Compound & Space group & System & Functional & Remark & Result \\
\hline
Zn6Sc5N9 & P-3m1 & N vacancy & ML-DFT-HSE06 & further charges may be stable & E(+/0) - E$_{VBM}$ 1.66 eV \\
Rb$_{2}$LuScS$_{4}$ & P$\bar{3}$m1 & - & ML-r2SCAN+rVV10 & - & conduction-band effective mass 0.67 m_0 \\
K$_{2}$Ba$_{4}$Mg$_{5}$TeO$_{18}$ & P$\bar{3}$m1 & - & ML-r2SCAN+U & - & bulk elastic modulus 99 GPa \\
SrCaPdO$_{4}$ & Pbam & H-for-O substitution ($\mathrm{H_{O}}$) & ML-DD-RSH-CAM & further charges may be stable & E(+/0) - E$_{VBM}$ 1.47 eV \\
amorphous Ge39Si33Y28 oxide & - & - & ML-r2SCAN+rVV10 & a learned potential made the glass & mass per unit volume 3.90 g/cm3 \\
K$_{4}$U$_{5}$O$_{15}$(TeO$_{3}$)$_{2}$ (1 0 0) & P$\bar{1}$ & - & ML-DFT-r2SCAN & - & γ$_{surf}$ 0.30 J/m² \\
SnGeS$_{2}$O$_{2}$ & R3m & - & ML-DFT-r2SCAN & - & hole effective mass 1.47 m_0 \\
K$_{6}$MgTe$_{4}$ & Cmcm & - & ML-r2SCAN+rVV10, without spin-orbit coupling, averaged at 300 K, over all directions & - & average effective mass of holes 3.4 m_0 \\
Ni$_{2}$In/aluminum antimonide (001) contact & - & - & ML-r2SCAN with HSE06 band edges & this method failed a lab check & electron Schottky barrier 0.94 eV \\
NiPtO$_{2}$ (0 1 0) & Pmna & - & ML-DFT-r2SCAN & - & *H$_{2}$O adsorption energy ΔE from r2SCAN -1.08 eV \\
vanadium aluminum carbide (0001) (P6$_{3}$/mmc) contact to zinc orthostannate (111) (Fd$\bar{3}$m) & - & - & ML-r2SCAN+rVV10 with HSE06 band edges & this method failed a lab check & electron Schottky barrier -0.52 eV \\
Al$_{48}$GeP$_{15}$ & Cm & - & ML-DFT-r2SCAN & - & heat of formation -0.19 eV atom⁻¹ \\
Cs$_{3}$As & P6$_{3}$cm & missing As atom ($\mathrm{v_{As}}$) & ML-r2SCAN+rVV10 with HSE06 band edges & further charges may be stable & E(0/-) - E$_{VBM}$ 1.08 eV \\
Bi$_{3}$TaO$_{8}$ & Pc & - & ML-DFT-HSE06 & - & estimated band gap E$_{g}$ 2.42 eV \\
Fe$_{2}$ScSbS$_{5}$ & P2$_{1}$ & - & ML-r2SCAN+rVV10 & - & shear modulus μ 23.9 GPa \\
amorphous Zn38Si32W19Sn11 oxide & - & - & ML-r2SCAN+rVV10 & a learned potential made the glass & Young modulus 66 GPa \\